These calculated values have been blurred a little, so none is exact

When Ge migration by the interstitial mechanism in C (Fd-3m) (diamond-cubic, charge +2) is calculated with approximate r2SCAN, the 3D migration barrier is 4.96 eV.
We ran approximate HSE06 on C on N's site next to O on N's site in h-BN (P63/mmc) and found that its (+/0) level relative to the valence band maximum is 0.95 eV.
We ran approximate HSE06 on Cu_Ga in GaAs and found that its (−/2−) level relative to the valence band maximum is 0.44 eV.
When P on Ge's site next to interstitial O in diamond-cubic Ge (Fd-3m) is calculated with approximate HSE06, the pair binding energy (isolated defects minus complex) for P_Ge^+ + O_i^0 -> (P_Ge–O_i)^+ is 0.24 eV.
When Ga on In's site next to a vacancy of In in bixbyite In2O3 (Ia-3) is calculated with approximate HSE06, the acceptor ionization energy (0/−) is 2.47 eV.
We ran approximate HSE06 on the (O_Se + H_i) complex in 2H-WSe2 and found that its pair binding energy (isolated defects minus complex) for O_Se^0 + H_i^0 -> (O_Se–H_i)^0 is 0.11 eV.
We ran approximate HSE06 on Y on Hf's site next to Zr on Hf's site in monoclinic HfO2 (P21/c) and found that its pair binding energy (isolated defects minus complex) for Y_Hf^0 + Zr_Hf^0 -> (Y_Hf–Zr_Hf)^0 is -0.24 eV.
We ran approximate HSE06 on the (Cl_O + v_O) complex in alpha-Al2O3 and found that its pair binding energy (isolated defects minus complex) for Cl_O^+ + v_O^0 -> (Cl_O–v_O)^+ is 0.38 eV.
We ran approximate HSE06 on the (Al_Zr + N_O) complex in HfZrO4 (Pc, #7) (an ordered alloy) and found that its (−/2−) level relative to the valence band maximum is 2.03 eV.
We ran approximate HSE06 on Sb on Si's site next to Sb on Si's site in diamond cubic Si (Fd-3m) and found that its (2+/+) level relative to the valence band maximum is 1.36 eV.
When Ta_i migration in GaP (neutral charge state, unpaired electrons: 1) is calculated with approximate r2SCAN (remark: The search reached its limit of time before it had tried every likely hop, so a lower path is likelier than usual; If the spin changes on the way, to 3 unpaired electrons, the barrier in r2SCAN could be as low as 1.66 eV; If the spin changes on the way, to 3 unpaired electrons, the barrier in HSE06 could be as low as 1.70 eV), the 3D migration barrier is 1.74 eV.
We ran approximate HSE06 on the (N_S + Nb_Mo) complex in 2H-MoS2 (P63/mmc, #194) and found that its pair binding energy (isolated defects minus complex) for N_S^0 + Nb_Mo^- -> (N_S–Nb_Mo)^- is -0.09 eV.
When Fe_i migration in orthorhombic YF3 (Pnma, #62) (neutral charge state, unpaired electrons: 2) is calculated with approximate r2SCAN (remark: The lowest form's or the saddle's largest moves, in the smaller cell and then in HSE06, add up to over 0.8 Å, so HSE06's value is less sure), the ΔEm ([0 1 0] direction) is 0.5 eV.
We ran approximate r2SCAN on Ru migration by the interstitial mechanism in AlAs (F-43m) (zinc-blende, charge 0, unpaired electrons: 2) and found that its 3D migration barrier is 1.56 eV.
When the (B_Si + Sn_Ge) complex in zinc-blende SiGe (an ordered alloy) is calculated with approximate HSE06 (remark: B_Si–Sn_Ge(-1) can rearrange into a lower defect; B_Si(-1) can rearrange into a lower defect; Sn_Ge(0) can rearrange into a lower defect), the pair binding energy (isolated defects minus complex) for B_Si^- + Sn_Ge^0 -> (B_Si–Sn_Ge)^- is 0.57 eV.
When Sn on In's site next to a vacancy of In in zinc-blende InP (F-43m) is calculated with approximate HSE06 (remark: Sn_In–v_In can rearrange into a lower defect; v_In can rearrange into a lower defect), the pair binding energy (isolated defects minus complex) for Sn_In^+ + v_In^3- -> (Sn_In–v_In)^2- is 0.73 eV.
We ran approximate HSE06 on C on O's site next to Sn on Ga's site in beta-Ga2O3 (C2/m) and found that its (+/−) level relative to the valence band maximum is 2.92 eV.
When the (As_Te + v_Te) complex in CdTe is calculated with approximate HSE06 (remark: the host may rearrange around As_Te–v_Te(-1)), the pair binding energy (isolated defects minus complex) for Fermi energy at the conduction band edge is 0.22 eV.
When the (Al_Si + Ga_Si) complex in α-quartz SiO2 is calculated with approximate HSE06, the (−/2−) level's depth below the conduction band minimum is 5.12 eV.
We ran approximate r2SCAN on diffusion of the Nb_Ag-v_Ag complex in Ag and found that its 3D migration barrier is 0.98 eV.
We ran approximate HSE06 on the (Mg_Si + F_i) complex in 4H-SiC and found that its pair binding energy (isolated defects minus complex) for Fermi energy at the valence band edge is 1.75 eV.
When Li on Al's site next to Sc on Al's site in wurtzite AlN (P63mc) is calculated with approximate HSE06, the pair binding energy (isolated defects minus complex) for Li_Al^0 + Sc_Al^0 -> (Li_Al–Sc_Al)^0 is -0.18 eV.
We ran approximate HSE06 on Pt_i migration in zircon-type HfSiO4 (I41/amd, #141) (neutral charge state) and found that its ΔEm ([0 0 1] direction) is 0.88 eV.
We ran approximate HSE06 on the (In_Zn + Na_Zn) complex in ZnO (remark: a level of Na_Zn may be missing) and found that its pair binding energy (isolated defects minus complex) for neutral pair from neutral constituents is 3.09 eV.